Machine-learning estimates, not calculations

With surrogate HSE06, we obtain for Cu on Ga's site next to Mg on Ga's site in zinc-blende GaAs a binding energy of the complex formed via Cu_Ga(0) + Mg_Ga(-1) + h⁺ → Cu_Ga–Mg_Ga(0) of 0.16 eV.